Predictions of a model fitted to DFT (not first-principles results):

Compound & Symmetry & Method & Estimated VBM–CBM gap [eV] \\
\hline
ordered Mg$_{0.2}$Cd$_{0.8}$O & No. 12 & ML-r2SCAN & 0.60 \\